Q: What does ML-r2SCAN meta-GGA give for melt-quenched amorphous Al0.49Si0.36Y0.15O0.84N0.56 (remark: a learned potential made the glass)?
A: The formation energy is -2.35 eV/atom.

Task: estimate the ML-r2SCAN meta-GGA result for melt-quenched amorphous MgO-SiO2-Al2O3-TiO2 (molar ratio 41.1:33.3:11.1:14.4) (remark: a learned potential made the glass).
Answer: formation energy -3.01 eV/atom

Task: estimate the ML-r²SCAN+D3 result for melt-quenched amorphous Se44S17Ga16As13Si10 (remark: a learned potential made the glass).
Answer: formation energy -0.38 eV/atom

Task: estimate the ML-r2SCAN meta-GGA result for melt-quenched amorphous Si0.56Al0.44O1.36N0.28 (remark: a learned potential made the glass).
Answer: formation energy -2.62 eV/atom

Task: estimate the ML-r²SCAN+D3 result for amorphous As57Sb3S40 (remark: a learned potential made the glass).
Answer: formation energy 0.01 eV/atom

Q: What does ML-r2SCAN meta-GGA give for amorphous Si56Al41Y3 oxynitride with 17% N (remark: a learned potential made the glass)?
A: The formation energy is -2.65 eV/atom.

Q: What does ML-r²SCAN+D3 give for melt-quenched amorphous Se56Ge20As13Si11 (remark: a learned potential made the glass)?
A: The formation energy is -0.19 eV/atom.

Q: What does ML-r2SCAN meta-GGA give for melt-quenched amorphous SiO2-Ta2O5-Al2O3 (molar ratio 81:17.9:1.2) (remark: a learned potential made the glass)?
A: The formation energy is -2.93 eV/atom.